Machine-learning estimates, not calculations

Task: estimate the surrogate HSE06 result for a potassium atom at an interstitial site beside titanium on the hafnium site in baddeleyite-type HfO2.
Answer: energy gain upon Ti_Hf(-1) + K_i(+1) → Ti_Hf–K_i(0) 0.77 eV